Output of a DFT surrogate for known or invented materials (not calculations)

ML-r2SCAN+rVV10 with HSE06 band edges gives the Pb (111)–1L arsenene interface (remark: this method failed a lab check) an n-SBH of 0.59 eV.